Surrogate-model predictions for materials that may not exist (not first-principles results).

Crystal, Space group, Functional, Result
CsSnAlF6, "P3, no. 143", ML-r2SCAN shifted to the HSE06 gap, n at 589 nm 1.59
Sr6Ta3CoSi12Ni24, "P6_3/mmc, no. 194", ML-DFT-r2SCAN, real part of the dielectric function at 633 nm -2.0
La6NiIr2Pt, "R3, no. 146", ML-DFT-r2SCAN, cohesive energy 5.48 eV per atom
C12H8N2O6Th, "Cc, no. 9", ML-DFT-HSE06, predicted min. direct gap (incl. SOC) 4.28 eV
YbNiBi2, P4/nmm, ML-DFT-r2SCAN, atomic volume 24.3 Å³ per atom
CoAl4Pt5, P4/mmm, ML-DFT-r2SCAN, smallest principal value of unscreened ħω_p 4.56 eV
AgMgRhF6, "P312, no. 149", ML-r2SCAN+U, largest phonon frequency in the Brillouin zone 573 cm^-1
Sr4Zn3Au, "Pmm2, no. 25", ML-DFT-r2SCAN, Pugh's ductility index (B/G) 2.48